Estimates, from a fitted model

Columns: ML-estimated Debye temperature θ_D [K]; ML-estimated volume per atom V₀ [Å³ per atom]; ML-estimated Young's modulus [gigapascals]; ML-estimated highest optical phonon frequency [wavenumbers]
Li<sub>0.576</sub>Au<sub>0.024</sub>Sn<sub>2</sub>As<sub>2</sub>: 230, 25.3, 55, 311
Sn2ZnTe3: 185, 29.9, 51, 136
NdCoSb (No. 189): 264, 21.7, 107, 220
Fe<sub>2.41</sub>Si<sub>0.59</sub>O<sub>4</sub>: 496, 10.73, 143, 920
Zr<sub>2</sub>Ni<sub>0.78</sub>Fe<sub>0.22</sub>: 224, 18.65, 72, 213
Zr<sub>4</sub>Te<sub>4</sub>N: 240, 23.6, 102, 445
Cd<sub>2.99</sub>Y<sub>0.01</sub>Sb<sub>2</sub> (No. 164): 145, 28.1, 33.1, 149
LaN<sub>2</sub>: 391, 14.38, 165, 1295
Rh<sub>4</sub>In<sub>5</sub>: 283, 17.70, 158, 218
Mg<sub>0.99</sub>Sb<sub>0.01</sub>: 389, 23.4, 46.3, 267
TaP<sub>2</sub>Co: 451, 13.42, 288, 456
Sr<sub>6</sub>ZrZn<sub>6</sub>WS<sub>16</sub>: 278, 22.5, 68, 420
HoZn<sub>3</sub>B<sub>2</sub> (No. 181): 428, 13.69, 185, 580
Eu4Si2P2O5: 345, 17.28, 110, 684
Au<sub>0.29</sub>Pt<sub>0.71</sub>Te<sub>2</sub>: 194, 25.1, 74, 169
Dy2ErH4: 334, 14.30, 112, 1050
BiIrP: 311, 19.35, 208, 409
Na7DyPd9Se14: 191, 21.7, 39.4, 263
ScPdIn: 254, 19.22, 99, 227
FeTe<sub>2</sub>Pt<sub>2</sub>: 182, 20.0, 74, 228
SrLaMgSbO6: 487, 12.75, 195, 747
LaCu<sub>0.4</sub>Te<sub>1.8</sub>Se<sub>0.2</sub>: 212, 29.4, 68, 188
Lu<sub>3</sub>Re: 194, 24.4, 96, 151
LiRu4Sb12: 268, 22.6, 123, 285